Output of a DFT surrogate for known or invented materials (not first-principles results).

ML-r2SCAN gives a (201)-oriented orthorhombic Ru3S5Se surface (P212121) an E − E_VBM of occupied surface states of 0.203 eV.

ML-r2SCAN predicts that hexagonal BiNZr2 (P63/mmc) has an interband ε_2 at 5 eV of 8.42.

ML-r²SCAN with HSE06's shift gives amorphous Si68Ba20Al12 oxide (remark: a learned potential made the glass; this method failed a lab check) a refractive index at 633 nm of 1.562.

ML-r²SCAN+rVV10 gives rhombohedral KSmS2(10-14) on a cubic zinc telluride (110) substrate an interfacial dipole of -1.21 eV.

ML-r2SCAN gives BaMgGa2Sb2Pd5 (P2/m) a lowest unscreened intraband plasma energy over electric-field directions of 2.45 eV.

ML-r2SCAN predicts that hexagonal Al3IrTe2 (P63/mmc) has a DOS at the Fermi level of 0.286 per eV per atom.

ML-r2SCAN gives tetragonal Ba6InZn (P4/mmm) a spectral width of the indefinite-permittivity range of 0.000 eV.

ML-r²SCAN+rVV10 predicts that amorphous Si46Zr29La25 oxide (remark: a learned potential made the glass) has a bond length averaged over all bonds of 2.090 angstrom.

ML-r2SCAN gives monoclinic In3Mg7 (C2/m) a spectral width of the indefinite-permittivity range of 0.000 eV.

ML-r²SCAN+rVV10 gives body-centered cubic tungsten(110) on a palmierite-type barium orthovanadate (01-15) substrate, lattice match 2 an interfacial dipole of 2.04 eV.

ML-r²SCAN+rVV10 predicts that orthorhombic Te3V (Cmcm) has a dip reflectance of 46.3 %.

ML-r2SCAN predicts that tetragonal Ni3Sc2Sr (P4/mmm) has a crystal density of 5.47 g/cm3.

ML-r2SCAN gives monoclinic Ca3IrO6 (P21/c) a m_e* along c of 2.23 m₀.

ML-r²SCAN+rVV10 gives orthorhombic O3S3Sc4 (Cmc21) (at 300 K) a percent 4-phonon contribution to τ⁻¹ of heat-carrying phonons of 9.2.

ML-r²SCAN+rVV10 and r²SCAN predicts that rhombohedral ordered P2Te1.5Se1.5 (R3m) has a maximum polar-mode LO frequency ω_LO of 358 1/cm.

ML-r²SCAN+rVV10 gives monoclinic ScTb5Te5 (C2/m) a volume of 29.5 Å³ per atom.

ML-r²SCAN with HSE06's shift predicts that amorphous Zn60Ga21Sn16In3 oxide (remark: a learned potential made the glass; this method failed a lab check) has a refractive index at 633 nm of 2.024.

ML-r2SCAN gives orthorhombic gallium tantalate (Cmmm) (at 300 K) an anharmonic phonon line width in % of frequency (heat-capacity-weighted average) of 2.77.

ML-r²SCAN+rVV10 and r²SCAN gives trigonal CdPb2S3 (P3m1) an electron polaron mass of 0.302 m₀.

ML-r2SCAN predicts that tetragonal U8V (I4/mmm) has a B/G ratio of 1.48.

ML-r²SCAN+rVV10 gives Pt(111) on NbC(001) (rock salt structure) (remark: this method failed a lab check) a wetting angle θ of 55 °.

ML-r2SCAN predicts that monoclinic GeHgO4Rb2 (P21) has a volume of 19.0 Å³ per atom.

ML-r2SCAN gives Cu2InZn (R-3m) a plasmonic figure of merit −ε′/ε″ at 633 nm of 0.43.

ML-r2SCAN predicts that monoclinic BiNi4P (C2/m) has a crystal density of 9.7 g/cm3.